orthorhombic ZnTaO2N in Pmc21, No. 26 was studied in ML-r2SCANh (remark: without LO-TO splitting), where its highest Γ-point phonon frequency equals 941 cm⁻¹.

Co-Ta-P metallic glass (15 at.% Ta and 8 at.% P, balance Co) was studied in ML-r²SCAN (remark: a learned potential made the glass), where its formation energy equals -0.03 eV/atom.

Tl(0001) on top of Ta-terminated Ta2N(10−11) was studied in ML-r2SCAN+rVV10 (remark: this method failed a lab check), where its interfacial work of separation equals 2.44 J m-2.

Within ML-r2SCAN+rVV10, Al2Hf3N5 in I4/mmm is found to have a ΔE_f of -1.68 eV/atom.

monoclinic Zn6Ga6Fe2AgAu in Cm, No. 8 was studied in ML-r²SCAN, where its estimated band gap E_g equals 0.00 eV.

Within ML-HSE06, a missing F atom (V_F) in tetragonal Pr7ErO8F8 in I-4, No. 82 (remark: further charges may be stable; 4f levels left out) is found to have a (+/0) charge transition level above the VBM of 4.53 eV.

Mg and Sn on each other's sites in MgSn2O5 in P-1 (charge: 0) was studied in ML-r²SCAN, where its ΔE for site exchange of a nearby atom pair equals 0.50 eV.

Within ML-r2SCAN with HSE06 band edges, Sb on O's site in La2Si2O7 in C2/m (remark: further charges may be stable) is found to have an acceptor ionization energy (0/−) of 3.66 eV.

Within ML-r²SCAN, orthorhombic Y5TiGe4AsO20 in Pmmn, No. 59 (remark: without LO-TO splitting) is found to have a highest Γ-point phonon frequency of 852 cm⁻¹.

The (11-1) face of monoclinic Ca8P2N3 in C2/m, No. 12 was studied in ML-r2SCAN+rVV10, where its specific surface energy equals 0.74 J m-2.

orthorhombic U5As4Se in Immm, No. 71 was studied in ML-r²SCAN, where its G equals 46.2 GPa.

IrGa on GaN(0001) was studied in ML-r2SCAN with HSE06 band edges (remark: this method failed a lab check), where its Schottky barrier height for electrons equals 0.99 eV.

Within ML-r²SCAN, monoclinic Sr6Mg4InSbO12 in Pm, No. 6 (remark: without LO-TO splitting) is found to have a highest Γ-point phonon frequency of 663 cm⁻¹.

Within ML-r²SCAN, KLiSe2O7 in P-1 (remark: without LO-TO splitting) is found to have a highest Γ-point phonon frequency of 974 cm⁻¹.

Within ML-r²SCAN, monoclinic Mn2(OP2)3 in C2/c, No. 15 is found to have a hole effective mass of 1.57 mₑ.

Ca3La3Y3TaZn2 in F-43m was studied in ML-r²SCAN, where its compression modulus equals 36.9 GPa.

amorphous zirconium zinc oxide (Zr0.9Zn0.1O1.9) was studied in ML-r²SCAN (remark: a learned potential made the glass), where its DC dielectric constant equals 23.7.

Migration of the W interstitial in tetragonal BaPb9W10O40 in I-4, No. 82 (ion charge: 2, path: the easiest) was studied in ML-HSE06 on a learned potential's paths, where its migration energy barrier equals 1.53 eV.

Within ML-r²SCAN, monoclinic LiTlMoO4 in Cm, No. 8 is found to have a r2SCAN-calculated ε_inf of 3.48.

tetragonal Ni4Pd4Cu in I4/mmm, No. 139 was studied in ML-r²SCAN, where its compression modulus equals 186 GPa.

The (001) face of orthorhombic Ba2NpSe4 in Pbam, No. 55 was studied in an ML model of the study of adsorption in HSE06+D4 (starting from r2SCAN+rVV10's structures), where its adsorption energy of sulfur from HSE06 with the D4 dispersion correction equals -0.22 eV.

Within ML-r²SCAN, the (0001) surface of Co2Ge in P-3m1 is found to have a specific surface energy of 1.25 J m-2.

Within ML-r²SCAN, orthorhombic Ni5GeAs2 in Immm, No. 71 is found to have a G of 56 GPa.

monoclinic Li3Sr2Cl8 in C2/m, No. 12 was studied in ML-r2SCAN+U, where its estimated band gap E_g equals 0.00 eV.